| Crystal | Symmetry | Method | ρ(300 K) [micro-ohm cm] |
|---|---|---|---|
| AlV₂Ge | R3m | ML-r²SCAN | 32.3 |
| Zr₂B₂N | P6̄m2 | ML-r²SCAN | 20.1 |
| Mg2AlGaPd4 | P63/mmc | ML-r²SCAN | 8.5 |
| V5Ge3B | C2/m | ML-r²SCAN | 73 |